Estimated by a model fitted to DFT

When the nickel-silicon pair (Niᵢ–Si(O)) in baddeleyite-type HfO₂ is calculated with ML-estimated HSE (remark: shallow levels aren't counted), the transition level above valence band (0/-1) is 3.54 eV.